ML-r2SCAN, quasi-harmonic to first order gives CoMn2O4 (I41/amd) a mean linear thermal expansion at 300 K by r2SCAN of 6.4 10⁻⁶/K.